ML estimates for known or invented materials (not calculations)

ML-r2SCAN+rVV10 run on K2MgP2S6 in P21/c, neutral magnesium-site vacancy (V_{Mg}), Mg-rich growth conditions finished: formation energy E_f = 5.88 eV
ML-r2SCAN run on Mn2Ga2Si in P-3m1, neutral Mn vacancy, Mn-rich finished: formation energy E_f = 0.95 eV
ML-r2SCAN run on Ag2Nb9S6 in P-62m, neutral Ag vacancy, Ag-rich finished: formation energy E_f = 0.58 eV
ML-r2SCAN+U run on Ca2PuSc4Ti4O18 in C2, neutral oxygen-site vacancy (V_{O}), O-rich growth conditions finished: formation energy E_f = 4.59 eV